# Approximate values from a learned model for real and hypothetical materials (not simulated directly)

Crystal	Symmetry	Case	Method	Remark	Result
Ba5Mg2Sb6	Pbam	point defect V_Mg, growth conditions most conducive to defect formation	ML-r²SCAN+rVV10 with HSE06 band edges	further charges may be stable	formation energy with the Fermi level at midgap 0.96 eV
CsGaH3	C2/m	point defect Zn_Ga	an ML model of the study of a defect (r²SCAN, against HSE06's band edges)	further charges may be stable	defect formation energy E_f (E_F at midgap, most favorable chemical potentials) 0.96 eV